## C12H19Cl3O3Si2 (P-1)
ML-r²SCAN+rVV10 results
effective mass of electrons: 8.7 m_e